Estimated by a model fitted to DFT

ML-estimated HSE06 predicts that a complex of a La_Hf substitution and substitutional silicon on the oxygen sublattice in monoclinic HfO2 (remark: shallow levels aren't counted) has a 0/-1 thermodynamic level below the CBM of 2.51 eV.

estimated HSE06 predicts that a complex of aluminum on the zinc site and a vacant zinc site in ZnTe (space group F-43m) (remark: shallow levels aren't counted) has a 0/-1 thermodynamic level below the CBM of 2.03 eV.

estimated HSE06 gives the As-on-Al substitution paired with the Ta_Al substitutional defect at nearest-neighbour distance in α-Al2O3 (remark: shallow levels aren't counted) a transition level below conduction band (+1/0) of 3.17 eV.

surrogate HSE06 predicts that a Si_W substitution next to Sn replacing a W atom in bulk 2H-WSe2 (remark: shallow levels aren't counted) has a -1/-2 transition level relative to the CBM (downward) of 0.81 eV.

ML-HSE06 predicts that the Sb_Si-Li_i pair in silicon (remark: shallow levels aren't counted) has a CBM-referenced depth of ε(+2/0) of 0.15 eV.

ML-predicted HSE06 gives Y substituting for Be beside substitutional Re on the Be sublattice in wurtzite BeO (remark: shallow levels aren't counted) a depth of the -2/-3 level below the CBM of 0.25 eV.

ML-HSE06 gives a complex of one Ag atom in place of a host Hf atom and the W_Hf substitutional defect at nearest-neighbour separation in Hf0.5Zr0.5O2 in hafnia's polar orthorhombic form, with Hf and Zr in alternate (001) planes (remark: shallow levels aren't counted) a charge transition level (-2/-3) below the conduction band minimum of 1.58 eV.

ML-predicted HSE06 predicts that Ag on Sn's site next to Sb on Sn's site in rutile SnO2 (space group P42/mnm) (remark: shallow levels aren't counted) has a -1/-2 thermodynamic level below the CBM of 1.21 eV.